Estimates from a network trained on simulations for known or invented materials:

When GaInCdSe₄ [I4̄, No. 82] is calculated with ML-r2SCANh, the estimated VBM–CBM gap is 2.21 eV.
We ran ML-r²SCAN on Ru₂TiO₅ [Cm, No. 8] and found that its estimated VBM–CBM gap is 0.00 eV.